As2PRh3Cl24 (P-1) / ML-r2SCAN+U+rVV10 / net moment 0.000 μB/atom